{"compound": "K3LiMn2Cl9 (potassium lithium manganese chloride)", "space_group": "P-3m1, #164", "method": "ML-r2SCAN+U+rVV10", "predicted band-gap energy [eV]": 0.0}
{"compound": "ordered Si0.5Sn0.5C", "space_group": "P-1, #2", "method": "ML-DFT-r2SCAN", "predicted band-gap energy [eV]": 1.3}